Surrogate-model predictions for possibly hypothetical materials

When NaBaTaCrO<sub>6</sub> (P4/nmm, #129) is calculated with ML-HSE06 hybrid DFT, the predicted band gap is 1.8 eV. We ran ML-HSE06 hybrid DFT on Eu<sub>3</sub>BO<sub>6</sub> (P1, #1) and found that its predicted band gap is 2.9 eV. When SrMgSF<sub>2</sub> (P4mm, #99) is calculated with ML-HSE06 hybrid DFT, the predicted band gap is 4.5 eV. When BiIn<sub>2</sub>Te<sub>3</sub> (P-3m1, #164) is calculated with ML-HSE06 hybrid DFT, the predicted band gap is 0.0 eV. When Co<sub>2</sub>IrO<sub>4</sub> (P-4m2, #115) is calculated with ML-HSE06 hybrid DFT, the predicted band gap is 0.6 eV. We ran ML-GW (G0W0@r2SCAN) on Sc<sub>2</sub>TeSe<sub>2</sub> (Fddd, #70) and found that its predicted band gap is 1.3 eV. When AuTaO<sub>4</sub> (Imma, #74) is calculated with ML-HSE06 hybrid DFT, the predicted band gap is 2.5 eV. We ran ML-HSE06 hybrid DFT on KNa<sub>2</sub>SbSe<sub>4</sub> (I-42m, #121) and found that its predicted band gap is 2.3 eV.